Estimated by a model fitted to DFT

When the SrSn (010) (Cmcm)/K (110) (Im-3m) interface is calculated with estimated r2SCAN+rVV10, the interface separation energy is 0.31 J m-2.
We ran estimated r2SCAN+rVV10 on the ZrW₂ (110) (Fd-3m)/AgI (110) (F-43m) interface (remark: this method failed a lab check: work of separation) and found that its interface separation energy is 1.98 J m-2.
When the TaAs₂ (20-1) (C2/m)/Hf (0001) (P6₃/mmc) interface is calculated with estimated r2SCAN+rVV10, the interface separation energy is 4.09 J m-2.
When Fm-3m HoTe(100) on Fm-3m HfC(100) is calculated with estimated r2SCAN+rVV10, the interface separation energy is 1.13 J m-2.
We ran estimated r2SCAN+rVV10 on the C (100) (Fd-3m)/MgCl₂ (0001) (P-3m1) interface and found that its interface separation energy is 0.29 J m-2.
We ran estimated r2SCAN+rVV10 on the SiTe₂ (0001) (P-3m1)/B₁₃C₂ (0001) (R-3m) interface and found that its interface separation energy is 1.55 J m-2.
We ran estimated r2SCAN+rVV10 on the WN (0001) (P-6m2)/GaPO₄ (10-10) (P3₁21) interface (remark: this method failed a lab check: work of separation) and found that its interface separation energy is 1.86 J m-2.
We ran estimated r2SCAN+rVV10 on the YbHg (110) (Pm-3m)/NiMnSb (110) (F-43m) interface and found that its interface separation energy is 1.98 J m-2.